Neural-network predictions

rhenium diboride-structured ReB₂ (11−20) with a CuAu (101) overlayer by ML-r2SCAN+rVV10 (remark: this method failed a lab check) → reversible work per unit area to separate the interface into two free surfaces 3.49 J/m2